Surrogate-model predictions

[ML-predicted r2SCAN+rVV10] β-W (100) on a cubic RbBr (100) substrate (remark: this method failed a lab check: work of separation): work of separation per unit area = 0.9 J m-2
[ML-predicted r2SCAN+rVV10] hexagonal V2AlC (0001) on an AlB2-type ThNi2 (10-11) substrate: work of separation per unit area = 3.89 J m-2
[ML-predicted r2SCAN+rVV10] cubic LaB6 (111) on a cubic Pd3Sn (111) substrate: work of separation per unit area = 2.62 J m-2
[ML-predicted r2SCAN+rVV10] hexagonal LaCu2 (10-10) on a cubic InAs (111)A substrate (remark: this method failed a lab check: work of separation): work of separation per unit area = 1.96 J m-2